These calculated values have been blurred a little, so none is exact

| compound | symmetry | system | method | remark | result |
|---|---|---|---|---|---|
| monoclinic HfO2 | P21/c | S incorporated on the O sublattice adjacent to C incorporated on the O sublattice | approximate HSE | a level of C_O–S_O may be missing | binding energy (positive if they attract) (C_O(+1) + S_O(0) → C_O–S_O(+1)) 2.36 eV |
| cubic AsGa | - | Se incorporated on the As sublattice adjacent to Be incorporated on the Ga sublattice | approximate HSE | - | binding energy (positive if they attract) (between neutral defects) 1.44 eV |
| B4 OZn | - | Na incorporated on the Zn sublattice adjacent to Mg incorporated on the Zn sublattice | approximate HSE | a level of Mg_Zn–Na_Zn(0) may be missing; a level of Na_Zn may be missing | binding energy (positive if they attract) (between neutral defects) 0.13 eV |
| alpha-quartz O2Si | - | interstitial Na atom adjacent to S incorporated on the O sublattice | approximate HSE | S_O–Na_i(+3) may not be converged; the host may rearrange around S_O–Na_i(+3); S_O(+2) may not be converged; the host may rearrange around S_O(+2) | binding energy (positive if they attract) (S_O(+2) + Na_i(+1) → S_O–Na_i(+3)) -1.86 eV |
| wurtzite AlN | - | S incorporated on the N sublattice adjacent to Li incorporated on the Al sublattice | approximate HSE | - | binding energy (positive if they attract) (Li_Al(0) + S_N(+1) → Li_Al–S_N(+1)) 1.48 eV |
| wurtzite GaN | P63mc | Be on Ga's site next to a vacancy of N | approximate HSE | - | binding energy (positive if they attract) (Fermi level at mid-gap) 1.11 eV |
| beta-N4Si3 | P63/m | Si-on-N antisite defect adjacent to P incorporated on the Si sublattice | approximate HSE | P_Si–Si_N(+2) can rearrange into a lower defect; the host may rearrange around P_Si–Si_N(+2); P_Si–Si_N can rearrange into a lower defect | binding energy (positive if they attract) (P_Si(+1) + Si_N(+1) → P_Si–Si_N(+2)) 1.02 eV |